Machine-learning estimates, not calculations

cubic MgO (magnesium oxide) in Fm-3m, Ti–Ti defect pair (Ti_Mg–Ti_Mg) by ML-predicted HSE06 -> association energy ((Ti_Mg–Ti_Mg) (q = +4) from Ti_Mg (q = +2) + Ti_Mg (q = +2), positive means attraction) -1.71 eV
A-lanthanum oxide, Zr–F defect pair (Zr_La–F_O) by ML-predicted HSE06 -> association energy (EF at the CBM, positive means attraction) 0.32 eV
α-alumina in R-3c, Ni–Hf defect pair (Ni_i–Hf_Al) by ML-HSE06 -> association energy ((Hf_Al–Ni_i) (q = +2) from Hf_Al (q = +1) + Ni_i (q = +1), positive means attraction) -0.27 eV
wurtzite ZnO in P63mc, La on Zn's site next to interstitial Zn by estimated HSE06 -> association energy (neutral pair from neutral constituents, positive means attraction) -0.3 eV